{"formula": "monoclinic Na₃Se₄", "sg": "C2", "xc": "ML-r2SCAN+rVV10 shifted to the HSE06 gap", "absorption threshold for vertical transitions at α = 1 μm⁻¹ [eV]": 1.56}
{"formula": "monoclinic TiC₂O₆", "sg": "C2/c", "xc": "ML-r2SCAN shifted to the HSE06 gap", "absorption threshold for vertical transitions at α = 1 μm⁻¹ [eV]": 4.03}
{"formula": "rhombohedral Sc₆WN₈", "sg": "R3m", "xc": "ML-r2SCAN shifted to the HSE06 gap", "absorption threshold for vertical transitions at α = 1 μm⁻¹ [eV]": 2.11}
{"formula": "MgZrSnO4", "sg": "P-1", "xc": "ML-r2SCAN+U shifted to the HSE06 gap", "absorption threshold for vertical transitions at α = 1 μm⁻¹ [eV]": 3.41}
{"formula": "rhombohedral Na₃LiZr₃S₈", "sg": "R-3m", "xc": "ML-r2SCAN shifted to the HSE06 gap", "absorption threshold for vertical transitions at α = 1 μm⁻¹ [eV]": 2.38}
{"formula": "rhombohedral Rb₇Zr₃In₅Te₂₀", "sg": "R3", "xc": "ML-r2SCAN+rVV10 shifted to the HSE06 gap", "absorption threshold for vertical transitions at α = 1 μm⁻¹ [eV]": 1.68}
{"formula": "monoclinic SrCa₃Cd₂Se₆", "sg": "Cc", "xc": "ML-r2SCAN+rVV10 shifted to the HSE06 gap", "absorption threshold for vertical transitions at α = 1 μm⁻¹ [eV]": 2.74}
{"formula": "NH4LuAs2O7", "sg": "P21/c", "xc": "ML-r2SCAN shifted to the HSE06 gap", "absorption threshold for vertical transitions at α = 1 μm⁻¹ [eV]": 6.12}